Learned estimates of DFT results for known or invented materials

Pt6Cu3S8 (R-3m) | ML-r2SCAN meta-GGA | bulk modulus: 117 GPa